Task: estimate the ML-hybrid DFT (HSE06) result for amorphous Si0.53Sc0.47O1.765 (remark: a learned potential made the glass).
Answer: predicted gap with tail states 5.6 eV